# Surrogate-model predictions for real and hypothetical materials

[ML-r2SCAN with spin–orbit coupling] LiCaN [Pnma, orthorhombic]: valence-band spin-splitting constant = 0.0000 eV Å
[ML-r²SCAN] BaTiF6 [Fm-3m, cubic]: Eg (r2SCAN, no SOC) = 5.55 eV
[ML-r²SCAN] VFeMoAl [F-43m, cubic]: mean ε2 over 800–2500 nm (interband only, no Drude term) = 40.9
[ML-HSE06] GeHfO4 [I41md]: sub-bandgap reflectance = 0.116
[ML-r²SCAN] Cu4Ga2O [Fd-3m, cubic]: density of states at the Fermi level = 0.208 per eV per atom
[ML-r²SCAN] Ca5Pt2 [R-3m, rhombohedral]: elastic anisotropy (universal index) = 0.64
[ML-r²SCAN] ZrPtB3 [Cmcm, orthorhombic]: C11 = 409 GPa
[ML-r²SCAN] Gd3AlS6 [Cmc21, orthorhombic]: maximum squared thickness-shear coupling factor = 0.3 %
[ML-r2SCAN+rVV10] Cs2TaI4Br2 [C2/m]: mh* (∥ c) = 5.5 mₑ
[ML-r2SCAN+rVV10] SrSnF4 [Pmmm]: energy separation ΔE to the next valence band = 2.034 eV
[ML-r²SCAN] MnHf5P [P4/mmm, tetragonal]: transverse sound velocity = 2.26 km/s
[ML-r²SCAN] Zr5Sn3Te [P63/mcm, hexagonal]: longitudinal sound velocity vL = 5.09 km/s
[ML-r²SCAN] V5Cr4Al [P4/mmm, tetragonal]: electrical resistivity times electron mean free path (ρ·λ) for transport along the best axis = 9.1 ×10⁻¹⁶ Ω m²
[ML-r²SCAN] Mg3Sc8CuN3 [P6/mmm, hexagonal]: cohesive energy per atom = 4.60 eV atom⁻¹
[ML-r²SCAN] Zr6V2N [C2/m, monoclinic]: R(450 nm) = 52.3 %
[ML-r²SCAN] Ti2Ta2Co [I4/mmm, tetragonal]: bandgap calculated with spin–orbit coupling (SOC) = 0.00 eV
[ML-r2SCAN+rVV10] cubic Si(111)/cubic CuBr(110): potential step due to the interface dipole = 0.11 eV
[ML-r2SCAN+rVV10] Rb2Nb3Se6Br8Cl4 [P-1], at 300 K: frequency below which phonons contribute 50% of κL = 21.3 cm^-1
[ML-r²SCAN] Y2Cr2Ge3SbRh2 [P-4m2, tetragonal]: R(650 nm) = 49.3 %
[ML-r²SCAN] PdYScZn [P4mm, tetragonal]: imaginary part of the interband dielectric function at 3 eV = 7.26
[ML-r²SCAN] YHo2GaIrO3 [I4mm, tetragonal]: bulk modulus B = 134 GPa
[ML-r²SCAN] Cu7Pd3 [Pmm2, orthorhombic]: mass per unit volume = 10.1 g/cm3
[ML-r2SCAN+rVV10] Pm-3m LaSn3(100) on P4/mmm MnIr(110): interfacial contact potential = -0.88 eV
[ML-r²SCAN] Hf4TiAs5 [I4/m]: average speed of sound = 2.97 km/s